Surrogate-model predictions

- Fd-3m YNi2(111) on I4/mcm Ta2Si(112): ML-predicted r2SCAN+rVV10 W_sep 4.44 J/m²
- P6322 Ni3N(11-21) on Pnma TiB(001): ML-predicted r2SCAN+rVV10 W_sep 5.12 J/m²
- cubic GeTe (110) with a LiI (110) overlayer: ML-predicted r2SCAN+rVV10 W_sep 0.5 J/m²
- YIr2 (100) with a TiSi2 (010) [Cmcm] overlayer: ML-predicted r2SCAN+rVV10 W_sep 4.06 J/m²
- P6/mmm NdGa2(10-12) on Pm-3m BaSnO3(100): ML-predicted r2SCAN+rVV10 (remark: this method failed a lab check: work of separation) W_sep 2.71 J/m²
- ilmenite-type CaSnO3 (0001) with a Li3Sb (111) overlayer: ML-predicted r2SCAN+rVV10 W_sep 1.14 J/m²
- TbTe (100) with a TiSi (210) overlayer: ML-predicted r2SCAN+rVV10 W_sep 1.19 J/m²